Please note that all values here are machine-learned estimates of the indicated method's results, not actual calculations or measurements. Some random noise has been added.

Surrogate r2SCAN+rVV10 predicts the work of separation after relaxation for Ir(001) on antifluorite-type Na2O(111) with 2.9 atoms/nm² of N trapped beneath the film (remark: this method failed a lab check: a work of adhesion's change between two substrates) to be 0.9 J/m^2.
System: the Sn(100)/β-YF3-type YF3(010) interface with 4.5 atoms of C per square nanometre (remark: not checked against measurements); functional: surrogate r2SCAN; relaxed separation energy per unit area: about 0.1 J/m^2.
For the work of separation (relaxed, with the impurity staying on whichever surface gives the lower energy) of CrB-type VB(111) coated with Os(0001), with N at 6.7 atoms per nm² at the boundary (remark: this method has passed no lab check, and failed one on pairs that react), surrogate r2SCAN+rVV10 yields 3.6 J/m^2.
Surrogate r2SCAN | the Pt(001)-on-Re-terminated rhenium diboride-type ReB2(0001) interface carrying O impurities at 2.3e14 cm⁻² (remark: not checked against measurements) | relaxed film-substrate work of separation | 4.0 J/m^2
